La2Cu4Ge3As (#99) / ML-PBEsol / incompressibility: 105 GPa
amorphous Ga31.2Y8.8O60 / ML-r2SCAN+rVV10 (remark: a learned potential made the glass) / formation energy per atom (E_form): -2.4 eV per atom
Fe5AlSi4 (#4), (1 0 -1) surface / ML-BEEF-vdW, on RPBE's structures / E_ads(H) from BEEF-vdW: -0.3 eV
LaPt2 on InAlP2(001) / ML-r²SCAN / interfacial energy: 0.0 J m-2
Sc4Ga24C (I4/m) / ML-r2SCAN+rVV10 / incompressibility: 77 GPa
Ga2CuGe2O8 (#198) / ML-r²SCAN / incompressibility: 146 GPa
HfO2(100) [P42/nmc]/Sb2S3(100) [Pnma] heterojunction / ML-r2SCAN+rVV10 with HSE06 band edges / valence-band edge of HfO2 above that of Sb2S3: -2.0 eV
Pb3Ir3O11 (#201), neutral missing oxygen atom (VO), O-rich / ML-r²SCAN / E_form: 0.1 eV